According to ML-r2SCAN on a learned potential's paths, O migration by the vacancy mechanism in Y10Si8O3 (P6/mmm) (path: the easiest) has a diffusion barrier of 2.31 eV.

According to ML-r2SCAN on a learned potential's paths, Moᵢ diffusion in trigonal MnMo₂ (P-31m) (path: the easiest) has a diffusion barrier of 0.46 eV.

According to ML-HSE06 on a learned potential's paths, Cdᵢ diffusion in orthorhombic CdLiGe₃P₅ (Pmc2₁) (ion charge: 2, path: the easiest) has a diffusion barrier of 0.30 eV.

According to ML-r2SCAN on a learned potential's paths, V migration by the vacancy mechanism in V5Ir (Cmmm) (path: the easiest) has a diffusion barrier of 0.76 eV.

According to ML-HSE06 on a learned potential's paths, Ba diffusion via vacancies in triclinic V₉Mg₅Ba₃O₂₀ (P1) (ion charge: 2, path: the easiest) has a diffusion barrier of 2.15 eV.

At the ML-r2SCAN on a learned potential's paths level, Ho diffusion via vacancies in tetragonal Co₂HoSi₂ (I4/mmm) (path: the easiest) shows a diffusion barrier of 3.73 eV.

At the ML-HSE06 on a learned potential's paths level, Sr migration by the vacancy mechanism in Sr5Nb4O15 (P-3m1) (charge: 2, path: the easiest) shows a diffusion barrier of 0.68 eV.

At the ML-HSE06 on a learned potential's paths level, Prᵢ diffusion in G-praseodymium pyrosilicate (ion charge: 3, path: the easiest) shows a diffusion barrier of 1.71 eV.